Surrogate-model predictions

Th(111) (Fm-3m)/SrNbO3(010) (Pnma) stack by ML-estimated r2SCAN+rVV10 -> separation work 1.99 J/m^2
PaAs2(001) (P4/nmm)/Ta2C(0001) (P-3m1) stack by ML-estimated r2SCAN+rVV10 -> separation work 3.41 J/m^2